Machine-learning estimates, not calculations

ML-r²SCAN+rVV10 gives Ni3Si(100) on top of Ta4N5(001) a work of separation of 3.45 J/m².
ML-r²SCAN+rVV10 gives Re(0001) on PbF2(111) (fluorite structure) (remark: this method failed a lab check: a work of adhesion's change between two substrates) a work of separation of 0.93 J/m².
ML-r²SCAN+rVV10 predicts that TiN(100) on top of Ga4GeO8(20-1) (remark: this method failed a lab check: work of separation) has a work of separation of 1.02 J/m².
ML-r²SCAN+rVV10 gives RuO2(110) on top of AlSb(100) (remark: this method failed a lab check: work of separation) a work of separation of 2.38 J/m².
ML-r²SCAN+rVV10 predicts that NbN(001) with an Ag(001) overlayer (remark: this method has passed no lab check, and failed one on pairs that react) has a work of separation of 1.54 J/m².
ML-r²SCAN+rVV10 predicts that RuB2(110) on top of Co2FeAl(100) has a work of separation of 4.27 J/m².
ML-r²SCAN+rVV10 predicts that NbSi2(10-10) on top of LaOF(100) (remark: this method failed a lab check: work of separation) has a work of separation of 1.37 J/m².
ML-r²SCAN+rVV10 gives CaMg2Bi2(0001) on top of hexagonal CdS(0001)B a work of separation of 1.07 J/m².
ML-r²SCAN+rVV10 predicts that hexagonal MoS2(0001) on top of SnO2(110) has a work of separation of 0.36 J/m².
ML-r²SCAN+rVV10 predicts that RuO2(101) on top of Ta2AlC(0001) has a work of separation of 5.32 J/m².
ML-r²SCAN+rVV10 gives NdPt2(110) on top of Rh(110) a work of separation of 4.25 J/m².
ML-r²SCAN+rVV10 gives Ta3AlC2(0001) on top of Ti3InN(111) a work of separation of 5.42 J/m².
ML-r²SCAN+rVV10 predicts that Pd(111) on Sr-ended SrHfO3(101) (orthorhombic perovskite structure) (remark: this method failed a lab check: a work of adhesion's change between two substrates) has a work of separation of 1.16 J/m².
ML-r²SCAN+rVV10 predicts that Pa-3 PdAs2(110) on Im-3m Cr(110) has a work of separation of 3.09 J/m².
ML-r²SCAN+rVV10 gives Hf(0001) on ZrO2(100) (polar orthorhombic hafnia structure) (remark: this method failed a lab check: a work of adhesion's change between two substrates) a work of separation of 2.71 J/m².
ML-r²SCAN+rVV10 gives Ta2AlC(0001) on top of Hf3Ge(100) a work of separation of 4.3 J/m².